Surrogate-model predictions

1. cubic LaSn₃(110)/cubic ScAl₃(100) interface: surrogate r2SCAN+rVV10 interfacial work of separation 1.55 J/m²
2. Fm-3m Rh2P(100) on P-3m1 TiTe2(0001): surrogate r2SCAN+rVV10 interfacial work of separation 1.99 J/m²